Crystal & Symmetry & Functional & Maximum piezoelectric coupling k² for the thickness mode [%] \\
\hline
Sc5Gd3O12 & I-43m, #217 & ML-r2SCAN and HSE06 & 0.1 \\